A fitted model's guesses for known or invented materials:

Task: estimate the ML-r²SCAN result for CuScTeO (I2_12_12_1) (remark: without LO-TO splitting).
Answer: highest-frequency Γ mode without LO–TO splitting 501 cm-1

Q: What does ML-r2SCAN+rVV10 give for strontium scandium mercury antimonide (Sr5ScHgSb5) (Pnma) (remark: without LO-TO splitting)?
A: The highest-frequency Γ mode without LO–TO splitting is 229 cm-1.

Q: What does ML-r²SCAN give for La2ScAl3Sn2O5 (P6_3/mmc) (remark: without LO-TO splitting)?
A: The highest-frequency Γ mode without LO–TO splitting is 725 cm-1.

Task: estimate the ML-r2SCANh result for scandium gallium arsenide (ScGa7As8) (F-43m) (remark: without LO-TO splitting).
Answer: highest-frequency Γ mode without LO–TO splitting 303 cm-1

Q: What does ML-r²SCAN give for Zr2SiNiSb2 (P-6m2) (remark: without LO-TO splitting)?
A: The highest-frequency Γ mode without LO–TO splitting is 320 cm-1.

Task: estimate the ML-HSE result for gallium vanadate (C2/m) (remark: without LO-TO splitting).
Answer: highest-frequency Γ mode without LO–TO splitting 985 cm-1

Task: estimate the ML-r2SCAN+U result for tantalum vanadium oxide (TaVO4) (P2_1/c) (remark: without LO-TO splitting).
Answer: highest-frequency Γ mode without LO–TO splitting 845 cm-1

Q: What does ML-HSEsol give for TlMnBr3 (Cmcm) (remark: without LO-TO splitting)?
A: The highest-frequency Γ mode without LO–TO splitting is 201 cm-1.

Q: What does ML-r²SCAN give for K5As2P3H5N5O10 (P2_1/c) (remark: without LO-TO splitting)?
A: The highest-frequency Γ mode without LO–TO splitting is 3284 cm-1.

Task: estimate the ML-r2SCANh result for LiCa2BS4 (Pmn2_1) (remark: without LO-TO splitting).
Answer: highest-frequency Γ mode without LO–TO splitting 656 cm-1

Task: estimate the ML-r2SCAN+rVV10 result for scandium molybdenum oxide (Sc2MoO6) (P2_1/c) (remark: without LO-TO splitting).
Answer: highest-frequency Γ mode without LO–TO splitting 836 cm-1

Q: What does ML-r²SCAN give for rubidium lead oxide (Rb4PbO3) (Pmna) (remark: without LO-TO splitting)?
A: The highest-frequency Γ mode without LO–TO splitting is 495 cm-1.

Task: estimate the ML-r²SCAN result for scandium zirconium selenide (ScZrSe3) (P-6c2) (remark: without LO-TO splitting).
Answer: highest-frequency Γ mode without LO–TO splitting 279 cm-1

Task: estimate the ML-r²SCAN result for magnesium indium sulfide (I-4) (remark: without LO-TO splitting).
Answer: highest-frequency Γ mode without LO–TO splitting 353 cm-1

Q: What does ML-r2SCAN+rVV10 give for Nd2AuSbSe5 (Pnma) (remark: without LO-TO splitting)?
A: The highest-frequency Γ mode without LO–TO splitting is 227 cm-1.

Task: estimate the ML-r2SCAN+U result for potassium cerium uranium oxide (K3CeU2O9) (P3m1) (remark: without LO-TO splitting).
Answer: highest-frequency Γ mode without LO–TO splitting 752 cm-1